{"compound": "Zr₂ZnP", "space_group": "Cmcm, orthorhombic", "system": "(001) slab", "method": "ML-r2SCAN", "work function [eV]": 3.81}
{"compound": "CaPd₄Mo", "space_group": "Cmmm, orthorhombic", "system": "(221) slab", "method": "ML-r2SCAN", "work function [eV]": 4.03}